Approximate values from a learned model:

formula; space group; case; functional; remark; result
interface between Cd(0001) and HfO2(100) (polar orthorhombic hafnia type); -; -; ML-r2SCAN+rVV10; this method failed a lab check; work of separation W_sep 0.5 J/m^2
ilmenite-type calcium stannate; -; (10-17) facet; ML-DFT (r2SCAN); -; E_surf 1.1 J/m^2
Cr3O4 (chromium(II,III) oxide); C2/m; -; ML-DFT (r2SCAN); -; bulk modulus B 185 GPa
Li6Cu7Ag7Sn4; Fmmm; -; ML-DFT (r2SCAN); -; room-temperature resistivity 13 micro-ohm cm
crystalline Au3Mo/a-HfO2 gate stack, with 4.5 interfacial O atoms per nm²; -; -; ML-DFT (r2SCAN); "a learned potential made the glass; this method failed a lab check"; Φm,eff 5.6 eV
higher manganese silicide Mn4Si7; -; -; ML-hybrid DFT (HSE06); -; electronic contribution to the dielectric constant 24
Ba6V2Mo3AsO18; R-3m; -; ML-hybrid DFT (HSE06); -; estimated bandgap 1.6 eV
orthorhombic RuSb2(010) covered by rhombohedral InF3(10-14); -; -; ML-r2SCAN+rVV10 with HSE06 band edges; -; ΔEv (InF3 relative to RuSb2) -5.0 eV
Li17V2Ga3N12; P-43m; -; ML-DFT (r2SCAN); -; bulk modulus B 105 GPa
Sn(PO4)H; P-1; -; ML-hybrid DFT (HSE06); -; estimated bandgap 4.4 eV
BaThMg3Te6; P6_3mc; -; ML-DFT (r2SCAN); -; shear elastic modulus 15 GPa
HfZr4C4; P6_3/mmc; (10-11) facet; ML-DFT (r2SCAN); -; E_surf 2.4 J/m^2
Ba in W at 750 K; -; -; ML-DFT (r2SCAN); -; ΔG_seg at grain boundaries -3.1 eV
GaNiSnAu; Cmmm; -; ML-DFT (r2SCAN); -; bulk modulus B 112 GPa
Hg2GeSe3; Cmc2_1; -; ML-r2SCAN and r2SCAN+rVV10; -; static dielectric constant κ 20
amorphous hafnium aluminum titanium oxide (Al/(Hf+Al+Ti) = 0.37, Ti/(Hf+Al+Ti) = 0.26); -; -; ML-r2SCAN+rVV10; a learned potential made the glass; tensile modulus 146 GPa